Output of a DFT surrogate for materials that may not exist (not simulated directly).

ML-r2SCAN+D4 run on Cd2BaCl6 (P21/c) finished: bulk modulus B0 = 30 GPa
ML-r2SCAN+rVV10 run on Ac4Te3HCl3O (Pbcn) finished: bulk modulus B0 = 53 GPa
ML-r2SCAN+rVV10 run on Cu2HgSiTe4 (I-42m) finished: bulk modulus B0 = 57 GPa
ML-r2SCAN+rVV10 run on AgRhLu2 (Fm-3m) finished: bulk modulus B0 = 112 GPa
ML-r2SCAN meta-GGA run on Ti3CaO6 (Ia-3) finished: bulk modulus B0 = 168 GPa
ML-r2SCAN meta-GGA run on FeHg4Ti2Si (P4/mmm) finished: bulk modulus B0 = 95 GPa
ML-r2SCAN meta-GGA run on Sn2NiFeNb2 (I-42d) finished: bulk modulus B0 = 162 GPa
ML-r2SCAN meta-GGA run on Mg4P6ON12 (I-43m) finished: bulk modulus B0 = 160 GPa
ML-r2SCAN+rVV10 run on K2SrAgSeS2 (R-3) finished: bulk modulus B0 = 31 GPa
ML-r2SCAN meta-GGA run on InMn3Tm4O12 (I41/amd) finished: bulk modulus B0 = 174 GPa
ML-r2SCAN meta-GGA run on Os2SnTiMg (P4/mbm) finished: bulk modulus B0 = 178 GPa
ML-r2SCAN+rVV10 run on CuGa3Tl4TiSe9 (R-3) finished: bulk modulus B0 = 30 GPa
ML-r2SCAN meta-GGA run on Al2V6C (Immm) finished: bulk modulus B0 = 172 GPa
ML-r2SCAN meta-GGA run on Cd2Mo8C7 (P42/mmc) finished: bulk modulus B0 = 250 GPa
ML-r2SCAN+D4 run on Bi6Po2S4In3 (P-3m1) finished: bulk modulus B0 = 31 GPa
ML-r2SCAN meta-GGA run on Y4Tl2SbTe (R-3m) finished: bulk modulus B0 = 60 GPa
ML-r2SCAN meta-GGA run on Ni2RhPt8 (C2/m) finished: bulk modulus B0 = 248 GPa
ML-r2SCAN+rVV10 run on SmAl3I12 (P3121) finished: bulk modulus B0 = 8 GPa
ML-r2SCAN meta-GGA run on BaB2C2 (I4/mcm) finished: bulk modulus B0 = 120 GPa
ML-r2SCAN+rVV10 run on IrSnS4 (C2/m) finished: bulk modulus B0 = 52 GPa
ML-r2SCAN meta-GGA run on Ni2Ru3Nb3 (P42/n) finished: bulk modulus B0 = 245 GPa
ML-r2SCAN+rVV10 run on Si5Bi4Ge2Te13 (P-1) finished: bulk modulus B0 = 22 GPa
ML-r2SCAN meta-GGA run on Sc2IrSbO6 (R3) finished: bulk modulus B0 = 165 GPa
ML-r2SCAN meta-GGA run on Ti2FeNiPt2Pd2 (P-4m2) finished: bulk modulus B0 = 206 GPa